{"formula": "amorphous Ge28Si18Ga4S24Te26", "xc": "ML-r²SCAN+D3", "remark": "a learned potential made the glass", "energy of formation per atom [eV per atom]": -0.12}
{"formula": "a-Ge22Si6Se72 (at.%)", "xc": "ML-r²SCAN+D3", "remark": "a learned potential made the glass", "energy of formation per atom [eV per atom]": -0.19}